Estimates for ideal, clean interfaces

crystal	functional	remark	work of separation [J/m²]
LaPb3 (100) on top of BaS3 (100)	ML-r2SCAN+rVV10	this method failed a lab check: work of separation	1.9
Na (110) on top of NbO (100)	ML-r2SCAN+rVV10	-	1.1
Pnnm Ti2Se(100) on Fm-3m NaBr(110)	ML-r2SCAN+rVV10	this method failed a lab check: work of separation	0.6
FeNi3 (111) on top of MgNb2O6 (100)	ML-r2SCAN+rVV10	this method failed a lab check: work of separation	0.8
Ta4AlC3 (0001) on top of PrMg2 (111)	ML-r2SCAN+rVV10	-	2.9
Li (110) on top of SrAg5 (0001)	ML-r2SCAN+rVV10	-	1.7
Al (111) deposited on Ga2O3 (100) (β-gallia type)	ML-r2SCAN+rVV10	this method failed a lab check: a work of adhesion's change between two substrates	0.8
MgPd (110) on top of LiGa (110)	ML-r2SCAN+rVV10	-	2.1
K (110) deposited on rutile-structured MgF2 (100)	ML-r2SCAN+rVV10	this method failed a lab check: a work of adhesion's change between two substrates	0.4
Ta2GaC (0001) on top of TiSb2 (112)	ML-r2SCAN+rVV10	-	3.7
LiGa (100) on top of TaIr3 (100)	ML-r2SCAN+rVV10	-	3.9
NbGa3 (112) on top of Al (100)	ML-r2SCAN+rVV10	-	2.3
HfW2 (111) on top of hexagonal NbN (10-10)	ML-r2SCAN+rVV10	-	4
PdCu3 (100) on top of Ru (0001)	ML-r2SCAN+rVV10	-	4
ZrTe (10-10) on top of La2O2S (01-11)	ML-r2SCAN+rVV10	this method failed a lab check: work of separation	0.4
SrGa4 (112) on top of Pt (100)	ML-r2SCAN+rVV10	-	3.9
Cu(001) on LiTaO3(11−20) (lithium niobate structure)	ML-r2SCAN+rVV10	this method failed a lab check: a work of adhesion's change between two substrates	1
V3Si (100) on top of TaTe4 (100)	ML-r2SCAN+rVV10	-	2.4
TaMoN (001) on top of NbAu2 (10-10)	ML-r2SCAN+rVV10	-	2.8
P63/mmc Ru2B3(10-11) on Fm-3m Mg2Ge(110)	ML-r2SCAN+rVV10	this method failed a lab check: work of separation	2.5
I-42m Cu2HgSiTe4(001) on Ima2 Ba2In2O5(100)	ML-r2SCAN+rVV10	-	2
Pnma Co2Si(100) on P63/m Nb3Te4(10-10)	ML-r2SCAN+rVV10	-	2.4
PbS (100) on top of GaAs (100)	ML-r2SCAN+rVV10	-	0.8
TiSi2 (021) [Cmcm] on top of Sc2Si2O7 (110)	ML-r2SCAN+rVV10	this method failed a lab check: work of separation	0.6
Cmcm TaB(010) on Pm-3m ZrRu(110)	ML-r2SCAN+rVV10	-	5
Ti5Al2C3 (0001) on top of PtCoO2 (0001)	ML-r2SCAN+rVV10	-	7
Ta3N5 (110) on top of Bi2GeO5 (100)	ML-r2SCAN+rVV10	-	1.7
BaMoO4 (101) on top of CuAlTe2 (110)	ML-r2SCAN+rVV10	-	0.3
zinc-blende BN (110) on top of IrAs3 (110)	ML-r2SCAN+rVV10	-	0.8
Bi4Se3 (0001) on top of SiO2 (110) [I-42d]	ML-r2SCAN+rVV10	this method failed a lab check: work of separation	0.7
BiCuS2 (001) on top of CaSe (100)	ML-r2SCAN+rVV10	-	0.5
Ta3Al2C (100) on top of CaO2 (001)	ML-r2SCAN+rVV10	this method failed a lab check: work of separation	6.9